At the ML-r2SCAN level, K2In2C2P4O16(OH)2 in P-1 shows a static dielectric constant of 5.99.
According to ML-r2SCAN+rVV10 with HSE06 band edges, a film of TiAl(001) [P4/mmm] on As2SO6(001) [P2_12_12] (remark: this method failed a lab check) has an electron barrier of 2.94 eV.
According to ML-r2SCANh, copper zinc tin oxide (Cu23ZnSn4O32) in Cmmm has a static dielectric constant of 10.5.
According to ML-r2SCAN, potassium barium osmium oxide (KBaOsO4) in I4mm (temperature: 300) has a mean lattice thermal conductivity with one isotope of each element at 300 K by the Boltzmann equation in r2SCAN of 5.5 W/(m K).
According to ML-r2SCAN, Ti2TaAu2N2 in Pmmn has a bulk modulus of 206 GPa.
According to ML-r2SCAN, a pair of Al_Sb and Sb_Al antisite defects in Mg3AlGa2SbO9 in P2_1/c (charge: 0) has an energy to exchange two nearby atoms of 1.70 eV.
According to ML-HSE06 with spin–orbit coupling, the interface of Cd0.9375Mg0.0625S0.5Se0.5 with Hg0.25Mg0.75S0.625Te0.375, strained to MgSe0.8125Te0.1875 (001) (remark: this method failed a lab check) has a hole barrier from the first layer into the second of -0.38 eV.
According to ML-r2SCAN+rVV10, C9H13Br2N3S in Cmce has a formation energy of -0.14 eV per atom.
According to ML-r2SCAN, a neutral Cr vacancy in NpCrSr2 in P4/nmm (Cr-rich) has a formation energy of 0.77 eV.
According to ML-HSE06 with spin–orbit coupling, the interface of ZnSe1−xTex (x = 0.25) with Cd0.1875Mg0.8125S0.9375Te0.0625, strained to In0.25Al0.75As (001) (remark: this method failed a lab check) has a hole barrier from the first layer into the second of 1.12 eV.
At the ML-r2SCAN+rVV10 with HSE06 band edges level, germanium at the arsenic position in ordered InAs0.875P0.125 in F-43m (remark: further charges may be stable) shows a transition level above valence band (0/-1) of 0.04 eV.
According to ML-r2SCAN with HSE06 band edges, Sn4As3 on AlGaN2(000-1) (remark: this method failed a lab check) has an electron barrier of 2.20 eV.
According to ML-RPBE, the (110) surface of neodymium ruthenium boride (NdRu2B2) in Fddd has an adsorption energy of O by RPBE of -1.47 eV.
At the ML-HSE06 with spin–orbit coupling level, In0.0625Al0.625Ga0.3125As0.8125P0.1875/CdS on GaAs(001) (remark: this method failed a lab check) shows an electron barrier from the first layer into the second of -0.96 eV.
At the ML model of a learned potential level, amorphous magnesium aluminum titanium silicon oxide (Mg0.54Al0.27Ti0.1Si0.09O1.325) shows a density of 3.00 g/cm³.
According to ML-r2SCAN, AuZn in contact with Si(111) has an interface energy of 0.64 J/m².
According to ML-r2SCAN, Th2SiH2S in P-6m2 has a formation energy of -1.11 eV per atom.
At the ML-r2SCAN+rVV10 level, Al2Zn6Cd3Te4S8 in Pm shows a mean linear thermal expansion at 300 K of 6.9 ppm/K.
According to ML-r2SCAN, the (10-14) surface of titanium niobium nitride (Ti4NbN5) in R-3m has a surface energy of 1.53 J/m².
According to ML-r2SCAN+rVV10, the interface between Cu(001) and spinel-type MgAl2O4(001) (remark: this method failed a lab check) has a work of separation of 0.80 J/m².
At the ML-r2SCAN with HSE06 band edges level, ZrGe2 in contact with Ge(111) (remark: this method failed a lab check) shows an electron barrier of 0.53 eV.
At the ML-r2SCAN level, KTa(BO3)2 in Pa-3 shows a shear modulus of 36.2 GPa.
At the ML-HSE06 with spin-orbit coupling where it matters, over all directions level, manganese titanium oxide (Mn3TiO5) in P2_1 (carriers: electrons) shows an electron effective mass of 2.49 electron masses.
According to ML-r2SCAN+rVV10, the (201) surface of potassium iridium telluride (KIrTe3) in P2_1/m has a surface energy of 0.43 J/m².
At the ML-r2SCAN level, V3Sn2Pd7S4O6 in I-43m shows a predicted band gap of 0.00 eV.
According to ML-r2SCAN, the (010) surface of Ca2DyTaO6 in P21/c (from the bulk band edges) (remark: 4f levels left out) has an ionization energy of 6.64 eV.
At the ML-r2SCAN level, MgTi7Tc2Ni in P63/mmc shows a bulk modulus of 134 GPa.
According to ML-r2SCAN+rVV10, amorphous Al60Hf22Si18 oxynitride with 30% N (remark: a learned potential made the glass) has a formation energy of -2.66 eV/atom.
According to ML-HSE06 with spin–orbit coupling, the interface of In0.1875Ga0.8125As0.6875Sb0.3125 with Hg0.375Zn0.25Cd0.375S0.75Te0.25, strained to InP (001) (remark: this method failed a lab check) has a hole barrier from the first layer into the second of 0.75 eV.
At the ML-r2SCAN level, zinc palladium oxide (Zn2PdO4) in P4_122 shows a formation energy of -1.18 eV per atom.
At the ML-r2SCAN+rVV10 with HSE06 band edges level, the interface between AgMg(110) and Ti-terminated tetragonal perovskite-type PbTiO3(100) shows an electron barrier of 0.37 eV.
According to ML-r2SCAN+rVV10 with HSE06 band edges, the interface between Tl(0001) and fluorite-type SrF2(111) has an electron barrier of 3.02 eV.